# Output of a DFT surrogate for real and hypothetical materials

Within ML-DFT-r2SCAN, BeHg₂S₃(116) in P4̄m2, #115 is found to have an IP of 6.0 eV.